Machine-learning estimates, not calculations

Formula & Symmetry & System & Functional & Migration barrier [eV] \\
\hline
3C-silicon carbide & F$\bar{4}$3m, #216 & migration of the Ru$_\text{Si}$–V$_\text{Si}$ pair, doubly positive & ML-HSE06 hybrid DFT & 6.38 \\
ZnO & P63mc & Zr migration by the interstitial mechanism, wurtzite, charge +2 & ML-estimated r2SCAN meta-GGA & 1.01 \\
ZnS & F-43m & Ga migration by the interstitial mechanism, zinc-blende, charge +1 & ML-estimated r2SCAN meta-GGA & 0.97 \\
rock-salt titanium monocarbide & Fm$\bar{3}$m, #225 & migration of the Ga$_\text{C}$–V$_\text{C}$ pair & estimated r2SCAN meta-GGA & 4.88 \\
anatase titania & I4$_{1}$/amd, #141 & migration of the Cl$_\text{O}$–V$_\text{O}$ pair, singly positive & estimated r2SCAN meta-GGA & 2.74 \\
rutile germania & P4$_{2}$/mnm, #136 & phosphorus diffusing interstitially, singly positive & estimated HSE06 hybrid DFT & 1.51 \\
AlN & P63mc & Sb migration by the interstitial mechanism, wurtzite, charge +3 & ML-r2SCAN meta-GGA & 2.14 \\
fluorite-type calcium fluoride & Fm$\bar{3}$m, #225 & platinum diffusing interstitially, doubly positive & ML-estimated r2SCAN meta-GGA & 2.12 \\
diamond-cubic silicon & Fd$\bar{3}$m, #227 & migration of the I$_\text{Si}$–V$_\text{Si}$ pair, doubly positive & ML-estimated HSE06 hybrid DFT & 2 \\
zinc-blende cadmium telluride & F$\bar{4}$3m, #216 & lanthanum diffusing interstitially, triply positive & estimated r2SCAN meta-GGA & 1.1 \\
InP & F-43m & He migration by the interstitial mechanism, zinc-blende, charge 0 & ML-estimated r2SCAN meta-GGA & 0.84 \\
NiSi & Pnma & F migration by the vacancy mechanism, orthorhombic, on Ni's site, paired with a vacancy of Ni & ML-estimated r2SCAN meta-GGA & 2.1 \\
zinc-blende gallium(III) phosphide & F$\bar{4}$3m, #216 & migration of the W$_\text{Ga}$–V$_\text{Ga}$ pair, net charge 0 & surrogate r2SCAN meta-GGA & 2.43 \\
ZrO2 & P42/nmc & C migration by the interstitial mechanism, tetragonal, charge -2 & surrogate r2SCAN meta-GGA & 1.52 \\
fluorite-type nickel disilicide & Fm$\bar{3}$m, #225 & migration of the Zn$_\text{Si}$–V$_\text{Si}$ pair & ML-estimated r2SCAN meta-GGA & 1.8 \\
Si3N4 & P63/m & I migration by the vacancy mechanism, β-phase, on N's site, paired with a vacancy of N, charge +3 & ML-predicted r2SCAN meta-GGA & 4.85 \\
hexagonal boron nitride & P6$_{3}$/mmc, #194 & copper diffusing interstitially, doubly positive & ML-predicted r2SCAN meta-GGA & 0.24 \\
Ti & P63/mmc & Hf migration by the vacancy mechanism, hcp, on Ti's site, paired with a vacancy of Ti & ML-predicted r2SCAN meta-GGA & 0.69 \\
SiO2 & P3221 & I migration by the interstitial mechanism, α-quartz, charge +1 & ML-estimated r2SCAN meta-GGA & 0.62 \\
hexagonal lanthana & P$\bar{3}$m1, #164 & selenium diffusing interstitially, doubly positive & surrogate r2SCAN meta-GGA & 1.33 \\
wurtzite beryllia & P6$_{3}$mc, #186 & germanium diffusing interstitially, net charge 0 & estimated HSE06 hybrid DFT & 1.01 \\
Si2N2O & Cmc21 & Al migration by the interstitial mechanism, orthorhombic, charge 0 & estimated r2SCAN meta-GGA & 1.16 \\
bixbyite yttria & Ia$\bar{3}$, #206 & cobalt diffusing interstitially, doubly positive & ML-predicted HSE06 hybrid DFT & 1.23 \\
β-gallium(III) oxide & C2/m, #12 & migration of the La$_\text{Ga}$–V$_\text{Ga}$ pair, triply negative & ML-HSE06 hybrid DFT & 2.35 \\